According to an ML model of a learned potential, amorphous Ge20S26Se54 has a ρ of 3.41 g cm⁻³.
According to an ML model of a learned potential, amorphous Ga11Sb8Se81 has a ρ of 4.51 g cm⁻³.
At the ML model of a learned potential level, amorphous Si0.74Al0.26O0.935N0.623 shows a ρ of 2.72 g cm⁻³.
According to an ML model of a learned potential, amorphous Ge29As23Te38Se10 has a ρ of 5.01 g cm⁻³.
At the ML model of a learned potential level, amorphous 71.8SiO2-23.7Ta2O5-4.5Y2O3 (mol%) shows a ρ of 4.21 g cm⁻³.
According to an ML model of a learned potential, amorphous As16Sb44Se40 has a ρ of 5.37 g cm⁻³.
At the ML model of a learned potential level, amorphous Si14Ge14Te72 shows a ρ of 4.89 g cm⁻³.
At the ML model of a learned potential level, amorphous Si28As25Ge13S18Te16 shows a ρ of 3.75 g cm⁻³.
According to an ML model of a learned potential, amorphous Si70Sr30 oxynitride with 14% N has a ρ of 3.12 g cm⁻³.
At the ML model of a learned potential level, amorphous 79.6Al2O3-14.8SiO2-5.6Ta2O5 (mol%) shows a ρ of 3.33 g cm⁻³.
At the ML model of a learned potential level, amorphous Si20Se26Te54 shows a ρ of 4.41 g cm⁻³.
At the ML model of a learned potential level, amorphous Si85Ta15 oxide shows a ρ of 2.93 g cm⁻³.
At the ML model of a learned potential level, amorphous Ta0.46Si0.31Y0.21Al0.02O1.058N0.705 shows a ρ of 6.04 g cm⁻³.
According to an ML model of a learned potential, amorphous Ga50As10S40 has a ρ of 3.89 g cm⁻³.
At the ML model of a learned potential level, amorphous Y56As26La18 oxynitride with 34% N shows a ρ of 5.13 g cm⁻³.
At the ML model of a learned potential level, amorphous Ge17Te73Se10 shows a ρ of 5.28 g cm⁻³.
According to an ML model of a learned potential, amorphous Ge27Si4Se69 has a ρ of 3.77 g cm⁻³.
At the ML model of a learned potential level, amorphous Si0.49Sr0.44Sc0.07O0.894N0.421 shows a ρ of 3.67 g cm⁻³.
At the ML model of a learned potential level, amorphous 39Y2O3-52.9SiO2-5.1Al2O3-2.9Sc2O3 (mol%) shows a ρ of 4.07 g cm⁻³.
According to an ML model of a learned potential, amorphous Si0.64Mg0.36O1.384N0.171 has a ρ of 2.58 g cm⁻³.
According to an ML model of a learned potential, amorphous 87GeO2-13MgO (mol%) has a ρ of 3.26 g cm⁻³.
At the ML model of a learned potential level, amorphous Si18Se66Te16 shows a ρ of 3.88 g cm⁻³.
According to an ML model of a learned potential, amorphous Ge13Si5S82 has a ρ of 2.07 g cm⁻³.
At the ML model of a learned potential level, amorphous 68.4GeO2-23.7Ta2O5-7.9Y2O3 (mol%) shows a ρ of 4.98 g cm⁻³.
According to an ML model of a learned potential, amorphous 28.2Y2O3-45.1SiO2-12.7Al2O3-14.1TiO2 (mol%) has a ρ of 3.79 g cm⁻³.
At the ML model of a learned potential level, amorphous Si61Sr24Nd15 oxynitride with 14% N shows a ρ of 3.66 g cm⁻³.
According to an ML model of a learned potential, amorphous 88Ga2O3-12Al2O3 (mol%) has a ρ of 4.14 g cm⁻³.
At the ML model of a learned potential level, amorphous Te83Al17 oxide shows a ρ of 4.46 g cm⁻³.
At the ML model of a learned potential level, amorphous Si44Se24Ga32 shows a ρ of 4.09 g cm⁻³.
At the ML model of a learned potential level, amorphous Si0.6Al0.24Ta0.16O1.55N0.273 shows a ρ of 3.38 g cm⁻³.
At the ML model of a learned potential level, amorphous Ge41Si15Te44 shows a ρ of 4.87 g cm⁻³.
At the ML model of a learned potential level, amorphous Si0.69La0.22Sc0.09O1.296N0.366 shows a ρ of 3.62 g cm⁻³.